CoMoN (space group Pnma, No. 62)
functional: ML-r2SCAN
plasma frequency ωp: 1.87 eV

ScCa4AsS4 (001) (space group I4/mmm, No. 139)
functional: ML-r2SCAN+rVV10
E_surf: 0.59 J m-2

interface between Cr3Si and diamond(111)
functional: ML-r2SCAN with HSE06 band edges
remark: this method failed a lab check
Schottky barrier Φn: 4.02 eV

amorphous Si82Zr10P8 oxide
functional: ML-r2SCAN+rVV10
remark: a learned potential made the glass
density: 2.48 g/cm³

Ga0.17Si0.14Se0.65S0.04 glass
functional: ML-r2SCAN with HSE06's shift
remark: a learned potential made the glass; this method failed a lab check
predicted Tauc gap energy ET: 1.78 eV

Ga4Be5Mg3Si8As20 (space group C2/m, No. 12)
functional: ML-r2SCAN+rVV10
remark: without LO-TO splitting
maximum zone-center phonon frequency (no LO-TO splitting): 534 cm-1

Lu on amorphous HfO2 with 2 O/nm² between them
functional: ML-r2SCAN
remark: a learned potential made the glass; this method failed a lab check
effective work function: 3.36 eV

BaGeSe2 (space group P1, No. 1)
functional: ML-HSE06
predicted electronic band gap: 1.76 eV